Machine-learning estimates, not calculations

According to ML-HSE06, the nearest-neighbour pair of substitutional Si on the Be site and B on the Be sublattice in wurtzite BeO has a binding energy (positive if they attract) (Fermi level at mid-gap) of -1.36 eV.

According to surrogate HSE06, the Ba_Hf-Te_O pair in m-HfO2 has a binding energy for Ba_Hf(-2) + Te_O(0) → Ba_Hf–Te_O(-2) of 0.93 eV.

According to ML-estimated HSE06, Li at an Al site next to a missing As atom in B3 AlAs has a neutral complex dissociation energy of 2.7 eV.

At the ML-predicted HSE06 level, the Sn_Y-Zr_Y complex in C-type Y2O3 shows a stabilization energy of the pair in Sn_Y(-1) + Zr_Y(0) → Sn_Y–Zr_Y(-1) of 0.49 eV.

According to surrogate HSE06, C on the As site next to Na substituting for Ga in zinc-blende GaAs has a binding energy (positive if they attract) (between neutral defects) of 0.5 eV.

At the ML-estimated HSE06 level, Ge on In's site next to interstitial Li in crystalline InGaZnO4, with Ga and Zn ordered in rows shows a reaction energy gain for Ge_In(+1) + Li_i(+1) → Ge_In–Li_i(+2) of -0.24 eV.

At the surrogate HSE06 level, substitutional gold on the silicon sublattice paired with gallium substituting for carbon in 4H-SiC shows a stabilization energy of the pair in Au_Si(-1) + Ga_C(0) → Au_Si–Ga_C(-1) of 1.69 eV.

According to surrogate HSE06, the Ga_Al-Cr_i pair in θ-Al2O3 has a binding energy for all-neutral constituents of 0.26 eV.

At the estimated HSE06 level, the complex formed by vanadium at an interstitial site and the Zn self-interstitial in wurtzite zinc oxide shows a complex binding energy (vanadium_i^+1 + Zn_i^+2 ⇌ (vanadium_i–Zn_i)^+3, isolated defects minus complex) of -0.61 eV.

According to ML-estimated HSE06, Sn on Ge's site next to interstitial N in germanium has a binding energy (positive if they attract) (Sn_Ge(0) + N_i(0) → Sn_Ge–N_i(0)) of 0.2 eV.

At the ML-estimated HSE06 level, a complex of Mg replacing a Ca atom and Ta replacing a Ca atom in CaF2 [Fm-3m] shows a binding energy of the +1 complex of 0.21 eV.

At the surrogate HSE06 level, Si replacing a La atom next to W at a La site in hexagonal La2O3 shows a binding energy of the 0 complex of 0.64 eV.

At the ML-predicted HSE06 level, oxygen substituting for nitrogen next to interstitial beryllium in wurtzite GaN [P63mc] shows a binding energy of the complex formed via O_N(+1) + Be_i(+2) → O_N–Be_i(+3) of -1.23 eV.

According to surrogate HSE06, Ga replacing a Si atom beside a Cr atom occupying a Si site in zinc-blende SiGe (an ordered alloy) has a binding energy (positive if they attract) (Fermi level at the conduction band's bottom) of -0.16 eV.

According to estimated HSE06, a vacancy left by a missing W atom adjacent to an interstitial Ni atom in 2H-WSe2 has a binding energy (positive if they attract) (Fermi level at mid-gap) of 1.44 eV.

At the ML-predicted HSE06 level, the 1NN complex of the Cl-on-Sb substitution with a vacant Sb site in zinc-blende GaSb shows an association energy for Cl_Sb(0) + v_Sb(-1) → Cl_Sb–v_Sb(-1) of 0.7 eV.